ML estimates for known or invented materials:

With ML-r²SCAN, we obtain for MgPbSiO$_{4}$ (P2$_{1}$2$_{1}$2$_{1}$, orthorhombic) a predicted band gap in the presence of spin-orbit coupling of 3.67 eV.
With ML-r²SCAN, we obtain for Sc$_{3}$Pd$_{2}$Co$_{7}$ (R$\bar{3}$m, rhombohedral) a mean sound speed of 2.76 km s⁻¹.
With ML-r2SCAN+rVV10, we obtain for Sr$_{11}$Y$_{3}$Ga$_{2}$P$_{11}$ (Pmma, orthorhombic) an interband part of Im ε(ω) at a photon energy of 5 eV of 7.70.
With ML-r²SCAN, we obtain for MgTi$_{6}$Nb$_{6}$ZnSn$_{4}$ (Immm, orthorhombic) a ratio of bulk to shear moduli (K/G) of 2.63.
With ML-HSE06, we obtain for CaTi2O2(SbO4)2 (Fdd2) a predicted direct gap E$_{g}$^dir of 3.99 eV.
With ML-r2SCAN with HSE06 band edges, we obtain for ErAs on O-terminated diamond(001) (remark: this method failed a lab check; 4f levels left out) a φ$_{Bp}$ of 1.79 eV.
With ML-r2SCAN+rVV10 shifted to the HSE06 gap, we obtain for Ba$_{2}$MgBr$_{6}$ (P2$_{1}$/c, monoclinic) a long-wavelength birefringence of 0.0126.
Calculations on SbY$_{3}$Te$_{4}$ (Fm$\bar{3}$m, cubic) with ML-r2SCAN+rVV10 yield an elastic stiffness constant C$_{11}$ of 117 GPa.
Calculations on Mn$_{3}$Rh$_{3}$Sn$_{2}$ (Cm, monoclinic) with ML-r²SCAN yield a total magnetic moment per atom of 0.001 μ_B/atom.
Calculations on Ba$_{3}$MnNbSnO$_{9}$ (P$\bar{3}$m1, trigonal) (at a temperature of 300 K) with ML-r2SCAN+U yield a lattice contribution to the thermal diffusivity of 1.89 mm²/s.
Calculations on NdCa2Pt (Cmcm) with ML-r²SCAN (remark: 4f levels left out) yield a predicted band gap in the presence of spin-orbit coupling of 0.00 eV.
Calculations on Hf$_{4}$CoW (I422, tetragonal) with ML-r²SCAN yield a D(E$_{F}$) of 0.97 per eV per atom.